Surrogate-model predictions

Task: estimate the ML-r2SCAN result for iodine diffusing interstitially in gallium arsenide (charge state +1).
Answer: migration barrier 1.12 eV